Surrogate-model predictions

When a hexagonal WN(0001)/bcc Li(100) stack is calculated with ML-predicted r2SCAN+rVV10, the work of separation is 4.23 J/m².
When a hexagonal Hf(0001)/fcc Pd(110) stack is calculated with ML-predicted r2SCAN+rVV10, the work of separation is 5.66 J/m².
We ran ML-predicted r2SCAN+rVV10 on I4/mmm TiAl3(112) on Pbca HfO2(011) (remark: this method failed a lab check: work of separation) and found that its work of separation is 1.46 J/m².
We ran ML-predicted r2SCAN+rVV10 on a tetragonal FePt(100)/fcc Au(111) stack and found that its work of separation is 3.21 J/m².
When a tetragonal AcOCl(001)/tetragonal Sr2TiO4(001) stack is calculated with ML-predicted r2SCAN+rVV10, the work of separation is 0.2 J/m².
We ran ML-predicted r2SCAN+rVV10 on Mg(0001) on YAlO3(001) (orthorhombic perovskite structure) (remark: this method failed a lab check: a work of adhesion's change between two substrates) and found that its work of separation is 1.05 J/m².
When a TiSi2(021) (Cmcm)/InSe(0001) (P63/mmc) stack is calculated with ML-predicted r2SCAN+rVV10 (remark: this method failed a lab check: work of separation), the work of separation is 0.27 J/m².
We ran ML-predicted r2SCAN+rVV10 on a δ-NbN(100)/rhombohedral SnSb2Te4(0001) stack (remark: this method failed a lab check: work of separation) and found that its work of separation is 0.81 J/m².
When Ni(111) on Li2SiO3(100) (lithium metasilicate structure) is calculated with ML-predicted r2SCAN+rVV10 (remark: this method failed a lab check: a work of adhesion's change between two substrates), the work of separation is 0.63 J/m².
We ran ML-predicted r2SCAN+rVV10 on a rhombohedral Sb2Te2Se(0001)/cubic HfO2(111) stack and found that its work of separation is 0.28 J/m².
When an orthorhombic Pd3S(110)/bcc Ta(100) stack is calculated with ML-predicted r2SCAN+rVV10, the work of separation is 4.96 J/m².
When a cubic SrPd2(100)/hexagonal Be(0001) stack is calculated with ML-predicted r2SCAN+rVV10, the work of separation is 2.88 J/m².